Rb3ZnSc5O10 (P21/c)
functional: ML-r2SCAN meta-GGA
estimated direct gap Eg^dir: 4.0 eV

AgMg2InS4 (I-42m)
functional: ML-HSE06 hybrid DFT
estimated direct gap Eg^dir: 2.9 eV

Y2Mg3ScGa3O12 (P4)
functional: ML-r2SCAN+U
estimated direct gap Eg^dir: 4.2 eV

C7N2S2F5 (C2/c)
functional: ML-r2SCAN+rVV10
estimated direct gap Eg^dir: 0.8 eV